# Estimates from a network trained on simulations (not simulated directly)

ML-r²SCAN+rVV10 with HSE06 band edges gives P63/mmc WSe2(0001) on Fdd2 Ba3P4(010) a conduction band offset Ec(WSe2) − Ec(Ba3P4) of -0.42 eV.
ML-r²SCAN+rVV10 with HSE06 band edges predicts that orthorhombic BaTiO3(100)/cubic GaP(110) has a conduction band offset Ec(BaTiO3) − Ec(GaP) of -0.92 eV.
ML-r²SCAN+rVV10 with HSE06 band edges predicts that Fm-3m CaF2(111) on C2/m SrBi2O4(100) has a conduction band offset Ec(CaF2) − Ec(SrBi2O4) of 2.16 eV.
ML-r²SCAN+rVV10 with HSE06 band edges gives hexagonal CaIn2P2(10-10)/rhombohedral Ba2BiSbO6(11-20) a conduction band offset Ec(CaIn2P2) − Ec(Ba2BiSbO6) of 0.69 eV.